Machine-learning estimates for possibly hypothetical materials (not calculations).

We ran ML-r²SCAN+rVV10 with HSE06 band edges on the orthorhombic BaSiN2 (010)/trigonal La2O2Se (0001) interface and found that its VBM of BaSiN2 relative to La2O2Se is 1.51 eV.

We ran ML-r²SCAN+rVV10 with HSE06 band edges on the tetragonal TlInSe2 (211)/monoclinic Zn3Mo2O9 (10-2) interface and found that its VBM of TlInSe2 relative to Zn3Mo2O9 is 2.32 eV.

When the orthorhombic Sb2Se3 (101)/cubic BaZrO3 (110) interface, fit 2 is calculated with ML-r²SCAN+rVV10 with HSE06 band edges, the VBM of Sb2Se3 relative to BaZrO3 is 1.76 eV.

We ran ML-r²SCAN+rVV10 with HSE06 band edges on P4/nmm BaZrN2(001) on Pnnm FeSe2(001) and found that its VBM of BaZrN2 relative to FeSe2 is 0.40 eV.

We ran ML-r²SCAN+rVV10 with HSE06 band edges on the hexagonal ZnO (10-10)/cubic ThO2 (111) interface and found that its VBM of ZnO relative to ThO2 is 0.49 eV.

We ran ML-r²SCAN+rVV10 with HSE06 band edges on P63/mmc WS2(0001) on P21/m In6S7(001) and found that its VBM of WS2 relative to In6S7 is -0.09 eV.

We ran ML-r²SCAN+rVV10 with HSE06 band edges on Cmc21 Zn2PN3(100) on Fm-3m AgCl(100), fit 2 and found that its VBM of Zn2PN3 relative to AgCl is 0.03 eV.

We ran ML-r²SCAN+rVV10 with HSE06 band edges on the rhombohedral RbNdO2 (0001)/rhombohedral NiBr2 (0001) interface (remark: 4f levels left out) and found that its VBM of RbNdO2 relative to NiBr2 is 1.64 eV.

When the rhombohedral BiFeO3 (11-20)/tetragonal CdZnTe2 (100) [zincblende (110)] interface is calculated with ML-r²SCAN+rVV10 with HSE06 band edges, the VBM of BiFeO3 relative to CdZnTe2 is -1.87 eV.

When I23 Bi12GeO20(110) on Pnma LaFeO3(110) is calculated with ML-r²SCAN+rVV10 with HSE06 band edges, the VBM of Bi12GeO20 relative to LaFeO3 is -0.10 eV.

When the tetragonal HgCdTe2 (100) [zincblende (110)]/tetragonal BaWO4 (101) interface is calculated with ML-r²SCAN+rVV10 with HSE06 band edges, the VBM of HgCdTe2 relative to BaWO4 is 2.68 eV.

When the hexagonal Na3Sb (10-10)/trigonal Ge2Sb2Te5 (0001) interface is calculated with ML-r²SCAN+rVV10 with HSE06 band edges, the VBM of Na3Sb relative to Ge2Sb2Te5 is 0.29 eV.

We ran ML-r²SCAN+rVV10 with HSE06 band edges on Pnnm FeAs2(010) on Pm-3m CsPbCl3(100) and found that its VBM of FeAs2 relative to CsPbCl3 is -0.29 eV.

When the trigonal MgI2 (0001)/hexagonal InN (0001)A interface is calculated with ML-r²SCAN+rVV10 with HSE06 band edges, the VBM of MgI2 relative to InN is -0.97 eV.

We ran ML-r²SCAN+rVV10 with HSE06 band edges on Pm-3m RbCaF3(100) on P-31m CdAs2O6(10-10) and found that its VBM of RbCaF3 relative to CdAs2O6 is -0.08 eV.

We ran ML-r²SCAN+rVV10 with HSE06 band edges on P-4m2 CdZnTe2(100) [zincblende (110)] on Ia-3 Gd2O3(110) (remark: 4f levels left out) and found that its VBM of CdZnTe2 relative to Gd2O3 is 1.90 eV.